Within ML-r2SCAN+rVV10, Ba1 Bi2 W1 (space group #63) is found to have an interband ε2 (5 eV) of 9.3. Within ML-r2SCAN, B1 Ba1 F2 In1 O3 (space group #176) is found to have an electron polaron mass of 1.11 m_e. Within ML-r2SCAN, B1 Mg2 Rh4 Sn2 (space group #139) is found to have a density of 8.35 g/cm³. SrY2Cu (space group Pnma) was studied in ML-r2SCAN, where its cohesive energy with spin-orbit coupling equals 3.53 eV/atom. Ag2SnBiSe4 (space group I4/mmm) was studied in ML-r2SCAN+rVV10, where its interband ε2 (1.5 eV) equals 16.8. Co3 Si1 Y12 (space group #115) was studied in ML-r2SCAN, where its net moment equals 0.002 μB/atom. Cu1 Li3 S16 Ta8 (space group #215) was studied in ML-r2SCAN, where its largest atomic moment equals 0.187 μB. Within ML-r2SCAN, Al8 Hf1 (space group #139) is found to have a resistivity times mean free path along worst axis of 12.1 ×10⁻¹⁶ Ω m². Within ML-r2SCAN, Ca3 Co3 Ge13 Si3 (space group #216) is found to have a volume of 18.3 Å³/atom. Ni4 Ta1 Zn5 (space group #123) was studied in ML-r2SCAN, where its plasmonic quality −ε1/ε2 at 633 nm equals 0.47. Within ML-r2SCAN shifted to the HSE06 gap, K3 O3 Tl1 (space group #2) is found to have a Abbe number of 10.3. Within ML-r2SCAN+rVV10, the hexagonal Sr(10-10)/monoclinic AlNbO4(001) interface is found to have an interface dipole of -0.77 eV.